Approximate values: calculated results with some random noise added.

The table lists the approximate r2SCAN free energy of grain boundary segregation for cadmium in tantalum at 550 K as -0.6 eV.
System: an interfacial N_Ge or N_Si defect in the Si0.5Ge0.5/Si(001) heterostructure (1.69 × 10¹⁴ atoms per square centimeter) (remark: another sort of site lies lower; the alloy is an ordered stand-in); functional: approximate r2SCAN; band offset shift (Si0.5Ge0.5 − Si): 0.04 eV.
Using approximate PBE0, we find that the E(−4/−2) - E_VBM for C on Si's site next to interstitial O in β-Si3N4 (P63/m) (remark: C_Si–O_i(-4) can rearrange into a lower defect; some electrons of C_Si–O_i(-4) may be the host's own; C_Si–O_i(-4) may not be converged; C_Si–O_i can rearrange into a lower defect) is 5.7 eV.
The E(−3/−2) - E_VBM that approximate HSE06 assigns to C on Si's site next to a vacancy of N in β-Si3N4 (P63/m) (remark: C_Si–v_N(-3) can rearrange into a lower defect; C_Si–v_N can rearrange into a lower defect) is about 4.16 eV.
Next is a rhombohedral Al4C3 (0001)/cubic MgRh2O4 (111) junction, where approximate r2SCAN+rVV10 with HSE06 band edges puts the CBM of the film relative to the substrate at about 0.59 eV.
Note that the approximate r2SCAN (Ansatz, on a learned potential's structure, grain ang: 15, mesh ang: 32) energy of segregation per defect for the Mo Σ3(111) grain boundary with O substituted at the loose site (2× supercell) is about 0.01 eV.
Checked the approximate HSE06 metastable E_CBM - E(+1/+2) for a F interstitial defect next to substitutional Si on the Ga site (F_i–Si_Ga) in wurtzite gallium(III) nitride (P6_3mc) (remark: Si_Ga–F_i(+2) can rearrange into a lower defect) and got 3.02 eV.
[approximate HSE06] The E_bind (neutral pair from neutral constituents, positive = bound) for a H interstitial defect next to a N antisite on the B site (H_i–N_B) in h-boron nitride (P6_3/mmc) is about 2.87 eV.
In approximate r2SCAN, the energy for Ge-site substitution in the second atomic layer of Ge with respect to the main interfacial site associated with Sb replacing Ge or Si at the interface between Ge and the Si(001) substrate (1.69 × 10¹⁴ atoms per square centimeter) is about 0.1 eV.
Applied to cubic ZrMo2 (100) on tetragonal WO3 (001) (remark: this method failed a lab check: work of separation), approximate r2SCAN+rVV10 gives the W_sep as 3.2 J/m^2.
Within the approximate HSE06 + SOC approximation, the segregation energy relative to the bulk for a-Ni0.50(Si,Ge)0.50/Si0.5Ge0.5 contact sample #4 with Si-site As (plane 2, site #4, neighbors 1 × Ni, 2 × Ge, 2 × Si) takes the value about -1.1 eV.
The approximate r2SCAN value of the segregation energy relative to bulk silicon for Mg replacing Ge or Si at the interface between Ge and the Si(110) substrate (0.8 × 10¹⁴ atoms per square centimeter) is about -1.07 eV.
Applied to substitutional Zr on the Al site next to substitutional Sc on the Al site (ZrAl–ScAl) in wurtzite aluminum nitride (P6_3mc), approximate HSE06 gives the E_bind ((Sc_Al-Zr_Al)^0 formed from Sc_Al^0 + Zr_Al^0, positive = bound) as 0.19 eV.
We consider a Σ11(113) grain boundary in Ir with H in hole 1 and H in hole 2 and Si for its roomy atom and Si for its tight atom, in a 2-fold cell, for which the approximate r2SCAN energy of segregation per defect is about -0.70 eV.
Q: What is the approximate r2SCAN barrier to long-range migration in three dimensions for Sb hopping between interstitial positions in cubic magnesia (Fm-3m, rock-salt, q=+5) (remark: 1 of the search's elastic bands or relaxations gave no result, which could hide a lower path; In r2SCAN another form that isn't compact lies up to 0.5 eV below the one that the barrier counts from)? A: about 3.82 eV.
